Values estimated by a neural network for possibly hypothetical materials (not simulated directly)

According to an ML model of a dielectric-dependent hybrid + SOC, β-Al0.25In0.25Ga1.5O3/β-Al1.25Ga0.75O3 on β-Ga2O3(−201) (remark: this method failed a lab check) has a valence-band edge of the first layer above that of the second layer of 0.40 eV. According to an ML model of a dielectric-dependent hybrid + SOC, KNb0.75Sb0.25O3/KTa0.25Nb0.75O3 on Ba0.5Pb0.5Zr0.5Sn0.5O3(001) (remark: this method failed a lab check) has a valence-band edge of the first layer above that of the second layer of -0.12 eV. According to an ML model of a dielectric-dependent hybrid + SOC, a BiScO3/KNbxSb1−xO3 (x = 0.25) heterostructure grown on La0.5Y0.5Ga0.75In0.25O3(001) (remark: this method failed a lab check) has a valence-band edge of the first layer above that of the second layer of 1.41 eV. At the ML model of a dielectric-dependent hybrid + SOC level, a SrSnO3/La0.5Bi0.5In0.5Y0.5O3 heterostructure grown on Ba0.5Pb0.5HfO3(001) (remark: this method failed a lab check) shows a valence-band edge of the first layer above that of the second layer of -1.27 eV. According to an ML model of a dielectric-dependent hybrid + SOC, a SrHfO3/KTaO3 heterostructure grown on PrScO3(001) (remark: this method failed a lab check) has a valence-band edge of the first layer above that of the second layer of -0.33 eV. At the ML model of a dielectric-dependent hybrid + SOC level, LaAl0.5Sc0.5O3/AgNbO3 on SrSn0.75Ti0.25O3(001) (remark: this method failed a lab check) shows a valence-band edge of the first layer above that of the second layer of -0.88 eV. According to an ML model of a dielectric-dependent hybrid + SOC, PbSn0.25Ti0.75O3/KTaO3 on K0.5Ag0.5TaO3(001) (remark: this method failed a lab check) has a valence-band edge of the first layer above that of the second layer of 1.00 eV. According to an ML model of a dielectric-dependent hybrid + SOC, a NaTaO3/BaHfxGe1−xO3 (x = 0.25) heterostructure grown on LaAlO3(001) (remark: this method failed a lab check) has a valence-band edge of the first layer above that of the second layer of -0.41 eV. At the ML model of a dielectric-dependent hybrid + SOC level, a CaZrO3/AgSbO3 heterostructure grown on AgSbO3(001) (remark: this method failed a lab check) shows a valence-band edge of the first layer above that of the second layer of -0.93 eV. At the ML model of a dielectric-dependent hybrid + SOC level, an AgTaO3/LaAlxSc1−xO3 (x = 0.5) heterostructure grown on KNbO3(001) (remark: this method failed a lab check) shows a valence-band edge of the first layer above that of the second layer of 0.64 eV. At the ML model of a dielectric-dependent hybrid + SOC level, a PbTiO3/BiAlxGa1−xO3 (x = 0.75) heterostructure grown on SrTiO3(001) (remark: this method failed a lab check) shows a valence-band edge of the first layer above that of the second layer of 0.44 eV. According to an ML model of a dielectric-dependent hybrid + SOC, La0.5Bi0.5Al0.25Sc0.75O3/KTa0.5Sb0.5O3 on NdScO3(001) (remark: this method failed a lab check) has a valence-band edge of the first layer above that of the second layer of 1.16 eV.